# Predictions of a model fitted to DFT for known or invented materials

When the LaAlₓIn₁₋ₓO₃ (x = 0.25)/NaSbO₃ heterojunction (substrate: LSAT(001)) is calculated with an ML model of a dielectric-dependent hybrid + spin-orbit coupling (remark: this method failed a lab check), the electron barrier from the first layer into the second is -2.95 eV.

When the (011̄2) surface of La₂Rh₃Pt (No. 166) is calculated with ML-DFT (r2SCAN), the work function is 3.19 eV.

When monolayer GaTe on NiSi2(110) is calculated with ML-r²SCAN+rVV10, the unrelaxed work of separation is 0.34 J/m².

When the (111) surface of WZrCo₂S₂ (No. 31) is calculated with ML-DFT (r2SCAN), the surface energy is 1.60 J/m2.

When amorphous Si₀.₆₆Al₀.₁₈La₀.₁₆O₁.₈₃ is calculated with ML-DFT (r2SCAN) (remark: a learned potential made the glass), the formation energy is -3.09 eV/atom.

We ran ML-DFT (r2SCAN) on Ca₃InCuRh (No. 5) and found that its plasma frequency is 3.18 eV.

When the ZnₓCd₁₋ₓSe (x = 0.5625)/MgSe heterojunction (substrate: GaSb(110)) is calculated with ML-HSE06 + spin-orbit coupling (remark: this method failed a lab check), the electron barrier from the first layer into the second is 1.00 eV.

We ran ML-r²SCAN, quasi-harmonic to first order on SrMg2O3 (P21/m) and found that its mean linear thermal expansion at 300 K by r2SCAN is 11.7 10⁻⁶/K.